- Al5NbPt2 [I4/mmm]: ML-r²SCAN lowest Drude plasma frequency 3.39 eV